Estimated by a model fitted to DFT

## RbIO3(11-20) [R3m]/RbHgF3(100) [Pm-3m]
ML-predicted r²SCAN+rVV10 results
work of separation: 0.59 J/m²

## CoPt(001) [P4/mmm]/CrB(021) [Cmcm]
ML-predicted r²SCAN+rVV10 results
work of separation: 6.23 J/m²

## Fm-3m CsF(100) on P-42m AgIn5Se8(001)
ML-predicted r²SCAN+rVV10 results
work of separation: 0.32 J/m²

## P-3m1 CaMg2Sb2(10-11) on Pnnm OsSb2(010)
ML-predicted r²SCAN+rVV10 results
work of separation: 0.6 J/m²